Neural-network predictions for possibly hypothetical materials (not first-principles results)

1. tetragonal NbNiPt$_{6}$ (P4/mmm): ML-r²SCAN maximum integrated spin magnetization within an atomic sphere 1.18 μ_B